Estimated by a model fitted to DFT

At the ML-estimated r²SCAN+rVV10 level, rhombohedral KYS₂(0001) deposited on cubic germanium(111) shows a work of separation of 0.3 J/m^2.